Machine-learning estimates, not calculations

formula & theory & work of separation W$_{sep}$ [J/m^2] \\
\hline
Ta(110)/Pt$_{3}$Si(10$\bar{1}$) junction & estimated r²SCAN+rVV10 & 4.44 \\
GdNbO$_{4}$(110)/RbAlF$_{4}$(100) junction & estimated r²SCAN+rVV10 & 1.1 \\
Pd$_{20}$Te$_{7}$(11$\bar{2}$0)/NiSi$_{2}$(111) junction & estimated r²SCAN+rVV10 & 2.73 \\
R-3c LaCuO3(11-20) on Pm-3m Sc3InN(110) & estimated r²SCAN+rVV10 & 5.1 \\